| crystal | symmetry | case | method | remark | result |
|---|---|---|---|---|---|
| Rb$_2$Sr$_8$Te$_9$ | R$\bar{3}$m, No. 166 | - | ML-r2SCAN | without LO-TO splitting | top zone-centre optical mode 152 cm^-1 |
| AlN (0001) contacted by ZrNi$_3$ | - | - | ML-r2SCAN | - | interface energy per unit area 1.98 J/m^2 |
| cubic SrF$_2$ (111) deposited on tetragonal CdZnTe$_2$ (112) [zincblende (110)] | - | - | ML-r2SCAN+rVV10 | this method failed a lab check | interfacial work of separation 0.32 J/m^2 |
| RbV5Os4O17 | P-62m | Os and V on each other's sites, charge: 0 | ML-r2SCAN | - | close anti-site pair energy 0.39 eV |
| Zn3(BO3)F3 | P63/m | - | ML-r2SCAN | - | m$_e$* 0.44 mₑ |
| HfCoPt$_6$ | Fm$\bar{3}$m, No. 225 | - | ML-r2SCAN | - | bulk modulus B$_0$ 246 GPa |
| Si$_{0.65}$Ta$_{0.21}$Sr$_{0.14}$O$_{1.965}$ glass | - | - | ML-HSE06 | a learned potential made the glass | predicted band gap (tail states included) 5.14 eV |
| C$_{12}$H$_{16}$N$_2$OS | P$\bar{1}$, No. 2 | neutral $\mathrm{V_{O}}$, in the oxygen-rich limit | ML-r2SCAN | - | formation energy E$_f$ 2.76 eV |
| Nd$_4$Zn$_2$Si$_2$Sn$_3$S$_{12}$O$_6$ | C2/c, No. 15 | - | ML-r2SCAN | - | bulk modulus B$_0$ 67 GPa |
| CuPd(110) on SnO2(110) (rutile structure) | - | - | ML-r2SCAN+rVV10 with HSE06 band edges | - | φ$_{Bn}$ 0.04 eV |
| Co$_2$FeAl | P3m1, No. 156 | pair of Al_Co and Co_Al antisite defects, charge: 0 | ML-r2SCAN | - | close anti-site pair energy 0.50 eV |
| NaVO$_3$ | Pbcn, No. 60 | - | ML-HSE06 | without LO-TO splitting | top zone-centre optical mode 1049 cm^-1 |